Estimated by a model fitted to DFT

| Compound | Functional | Remark | Result |
|---|---|---|---|
| Ti9Se2(010) on top of YN(100) | estimated r2SCAN+rVV10 | this method failed a lab check: work of separation | interface separation energy 1.89 J/m^2 |
| Pnma HfSi(110) on Pca21 ZrO2(100) | estimated r2SCAN+rVV10 | this method failed a lab check: work of separation | interface separation energy 1.54 J/m^2 |
| Zr5Si3(10-11) on top of RbTbS2(10-14) | estimated r2SCAN+rVV10 | this method failed a lab check: work of separation | interface separation energy 1.49 J/m^2 |
| Cr(110) on Sr-ended SrZrO3(010) (orthorhombic perovskite structure) | estimated r2SCAN+rVV10 | this method failed a lab check: a work of adhesion's change between two substrates | work of interfacial separation per unit area 1.3 J/m^2 |
| TiN(001)/N-terminated MoN(11−20) (δ-MoN type) interface | estimated r2SCAN+rVV10 | this method has passed no lab check, and failed one on pairs that react | work of interfacial separation per unit area 1.65 J/m^2 |
| Sn(101) on top of NbRu(101) | estimated r2SCAN+rVV10 | - | interface separation energy 2.86 J/m^2 |
| TiSi2(001) [Fddd] on top of RbSmSe2(10-11) | estimated r2SCAN+rVV10 | this method failed a lab check: work of separation | interface separation energy 0.68 J/m^2 |
| Fm-3m Au(111) on I4/mmm Pa(110) | estimated r2SCAN+rVV10 | - | interface separation energy 3.29 J/m^2 |
| Si2CN4(100) on top of ZnWO4(010) | estimated r2SCAN+rVV10 | - | interface separation energy 1.49 J/m^2 |
| Nb5Si3(100) on top of ZnP2(001) | estimated r2SCAN+rVV10 | this method failed a lab check: work of separation | interface separation energy 2.32 J/m^2 |
| WB2(10-12) on top of Nb2C(100) | estimated r2SCAN+rVV10 | - | interface separation energy 4.44 J/m^2 |
| WSi2(110) on top of ScSe(100) | estimated r2SCAN+rVV10 | - | interface separation energy 1.94 J/m^2 |